Surrogate-model predictions

With ML-predicted r²SCAN+rVV10, we obtain for Pm-3m YMg(100) on Pmmn RuB2(110) an ideal work of separation (W_sep) of 3.36 J m-2. With ML-predicted r²SCAN+rVV10, we obtain for the tugarinovite-structured WO2(100)/Tl(0001) interface (remark: this method has passed no lab check, and failed one on pairs that react) a separation work of 0.8 J m-2.